Values estimated by a neural network

Task: estimate the ML-r2SCAN+rVV10 result for YTlGe3S5 (space group P-1).
Answer: distance to the next conduction band 0.24 eV